- Fm-3m LiCl(100) on I4/mmm In(101), fit 2: ML-r2SCAN+rVV10 (remark: this method failed a lab check) work of separation W_sep 0.30 J/m2
- cubic SrTl(110) grown on cubic Co2MnAl(111): ML-r2SCAN+rVV10 (remark: this method failed a lab check) work of separation W_sep 2.35 J/m2